These calculated values have been blurred a little, so none is exact

According to approximate r2SCAN, vacancy-mediated sulfur diffusion in Al2O3 (C2/m) (θ-phase, on O's site, paired with a vacancy of O, charge +2) has an energy barrier for diffusion (excluding formation) (along [0 1 0]) of 2.46 eV.